Machine-learning estimates (not first-principles results).

[ML-DFT (r2SCAN)] Al8GeP3Se4 (C2/m): K/μ = 1.7
[ML-DFT (r2SCAN)] SrTi2Ni2 (I4/mmm): K/μ = 2.1
[ML-DFT (r2SCAN)] Ca2Ni3CuP4 (P-4m2): K/μ = 2.0
[ML-r2SCAN+U+rVV10] K6YTi2Fe2O10 (C2/m): K/μ = 1.9
[ML-DFT (r2SCAN)] Ca4Ni7Bi6 (P3m1): K/μ = 2.3
[ML-DFT (r2SCAN)] Mg2AlSn2 (P4/mbm): K/μ = 4.3
[ML-DFT (r2SCAN)] Li8Pb3 (R-3m): K/μ = 1.3
[ML-DFT (r2SCAN)] Y8SiAs3Se4 (R-3m): K/μ = 1.5
[ML-DFT (r2SCAN)] Nb6SSi (Pm-3): K/μ = 2.0
[ML-DFT (r2SCAN)] ScTiNb3Zn8Ni15 (C2/m): K/μ = 2.8
[ML-r2SCAN+U] K2Zn2Mo3O12 (P21/c): K/μ = 2.0
[ML-DFT (r2SCAN)] Ba2AlGeAs (C2): K/μ = 2.0
[ML-DFT (r2SCAN)] GdNi2Sn (Pmma): K/μ = 2.6
[ML-DFT (r2SCAN)] HoOs2Si2 (I4/mmm): K/μ = 2.0
[ML-r2SCAN+U] NiPdO3 (R-3): K/μ = 2.3
[ML-r2SCAN+rVV10] Rb4Pb3Sn (I-4): K/μ = 1.8
[ML-r2SCAN+rVV10] Pb6AuTe5 (C2/m): K/μ = 2.5
[ML-r2SCAN+rVV10] Al2Sn2S5 (R32): K/μ = 2.0
[ML-r2SCAN+U] ZnCo2F6 (P-1): K/μ = 2.7
[ML-r2SCAN+rVV10] Mg5GeS2 (I4/mmm): K/μ = 1.8
[ML-DFT (r2SCAN)] Mg5Pt4Zn4 (I4/m): K/μ = 3.6
[ML-DFT (r2SCAN)] NaHf4N5 (P-1): K/μ = 1.4
[ML-DFT (r2SCAN)] CaMg2GaSi (I-4m2): K/μ = 1.4
[ML-r2SCAN+rVV10] Sn3MgTe4 (I4/mmm): K/μ = 1.7